Properties predicted by machine learning for possibly hypothetical materials (not calculations):

ML-r2SCAN meta-GGA run on Nb3Mn (space group #123) finished: estimated energy gap = 0.00 eV
ML-r2SCAN+rVV10 with HSE06 band edges run on Bi (0001)/1L TiS3 (remark: this method failed a lab check) finished: Schottky barrier to the conduction band = 0.24 eV